compound & symmetry & system & method & surface energy [J/m2] \\
\hline
(010)-oriented BiK$_2$Sb$_5$Se$_8$O$_4$ surface & Cm & - & ML-r2SCAN+rVV10 & 0.46 \\
(103)-oriented ordered KCaSb$_{0.5}$P$_{0.5}$ surface & P4mm & - & ML-DFT (r2SCAN) & 0.47 \\
GaNbSbO₅(111̄) surface & P2₁/c & - & ML-DFT (r2SCAN) & 0.53 \\
(100)-oriented GaSr$_2$AsO$_6$ surface & I4/m & - & ML-DFT (r2SCAN) & 1.19 \\
Zr3N & Immm & (100) surface & ML-DFT (r2SCAN) & 1.82 \\
(01$\bar{1}$2)-oriented NdLi$_3$Br$_6$ surface & R$\bar{3}$ & - & ML-r2SCAN+rVV10 & 0.25 \\
K2AgAlSb2 & Ibam & (011) surface & ML-DFT (r2SCAN) & 0.35 \\
(130)-oriented SnSrBaO$_4$ surface & Cmcm & - & ML-DFT (r2SCAN) & 0.95 \\
(021)-oriented Ta$_{27}$S$_{50}$ surface & P1 & - & ML-RPBE & 0.46 \\
(0001)-oriented Y$_3$La$_3$Si$_7$Cl$_3$ surface & R$\bar{3}$m & - & ML-DFT (r2SCAN) & 0.12 \\
(10$\bar{1}$0)-oriented InPtPdLa surface & P6$_3$mc & - & ML-DFT (r2SCAN) & 1.16 \\
(112)-oriented Zn$_3$Sb$_2$ surface & I4$_1$/acd & - & ML-DFT (r2SCAN) & 0.37 \\
(051)-oriented BFe$_2$N$_3$ surface & Imm2 & - & ML-DFT (r2SCAN) & 1.40 \\
Mg2Ni2Ta2O9 & P-3c1 & (01-11) surface & ML-r2SCAN+U & 1.31 \\
(31$\bar{2}$)-oriented Zr$_4$SrN$_5$ surface & C2/m & - & ML-DFT (r2SCAN) & 1.16 \\
Sc4RuCu3 & P4/mmm & (101) surface & ML-DFT (PBEsol) & 1.73 \\
(01$\bar{1}$6)-oriented Ti$_4$La$_4$BaO$_{15}$ surface & P3c1 & - & ML-DFT (r2SCAN) & 1.14 \\
(111)-oriented Zr$_3$Cd$_5$ surface & I$\bar{4}$m2 & - & ML-r2SCAN+rVV10 & 1.44 \\
ZnCr2O4 & Fd-3m & (331) surface & ML-r2SCAN+U & 2.08 \\
CaTi2S3 & Imm2 & (011) surface & ML-DFT (r2SCAN) & 0.78 \\
(30$\bar{1}$)-oriented Ga$_3$Pd$_7$ surface & C2 & - & ML-DFT (r2SCAN) & 1.44 \\
(110)-oriented AgPO$_3$ surface & P2$_1$/c & - & ML-r2SCAN+rVV10 & 0.53 \\
LaAcN₂(101̄1) surface & R3̄m & - & ML-r2SCAN+rVV10 & 1.12 \\
(103)-oriented Pd$_9$Ir$_5$Ag$_{14}$Al$_7$ surface & P4$_2$/mmc & - & ML-DFT (r2SCAN) & 1.50 \\
(001)-oriented Pt$_2$RhNi$_3$ surface & P4/mmm & - & ML-DFT (PBEsol) & 2.43 \\
Ag16Lu8B8SeTe31 & P1 & (011) surface & ML-DFT (r2SCAN) & 0.24 \\
(100)-oriented Sn$_2$KCl$_5$ surface & I4/mcm & - & ML-r2SCAN+rVV10 & 0.23 \\
(10$\bar{1}$1)-oriented Ni$_{11}$Zn$_3$Be$_2$Ca$_6$ surface & P6$_3$/mmc & - & ML-DFT (r2SCAN) & 1.30 \\
(01$\bar{1}$2)-oriented Mo$_6$ZrS$_8$ surface & R$\bar{3}$ & - & ML-DFT (r2SCAN) & 0.63 \\
(10$\bar{1}$)-oriented Ga$_4$VAl$_{26}$Sc$_{10}$Mg$_{15}$ surface & C2 & - & ML-DFT (r2SCAN) & 1.20 \\
TiTa3S6 & P63/mcm & (0001) surface & ML-r2SCAN+rVV10 & 1.16 \\
(131)-oriented Nb$_2$Ta$_3$Zr surface & Cmmm & - & ML-DFT (PBEsol) & 2.27 \\